Estimated by a model fitted to DFT

| Compound | Theory | Work of separation [J/m²] |
|---|---|---|
| I4/mmm TiH2(101) on Cmcm ZrSi2(010) | surrogate r2SCAN+rVV10 | 2.61 |